Machine-learning estimates, not calculations

Crystal; Theory; Interfacial work of separation [J/m^2]
PbFCl-type BaHCl(001) on cubic RbF(100); ML-r2SCAN+rVV10; 0.24